Estimates from a network trained on simulations for real and hypothetical materials (not calculations)

crystal & symmetry & functional & effective mass of electrons [mₑ] \\
\hline
trigonal Cu2Cs5H8N & P-3m1 & ML-r²SCAN+rVV10 & 0.78 \\
monoclinic Rb2SeO4 & C2 & ML-r²SCAN & 0.57 \\
Mg2BaTeO6 & C2/c & ML-r²SCAN+U & 0.49 \\
orthorhombic Zr2PrF11 & Ibam & ML-r²SCAN & 3.2 \\
tetragonal La2NTeF & I-4m2 & ML-r²SCAN+rVV10 & 0.72 \\
monoclinic Ag2Zr3MgY2O11 & P21/c & ML-r²SCAN & 0.88 \\
trigonal MgCsSbTe3 & P-3m1 & ML-r²SCAN+rVV10 & 0.257 \\
monoclinic YAsS4 & C2/m & ML-r²SCAN+rVV10 & 0.65 \\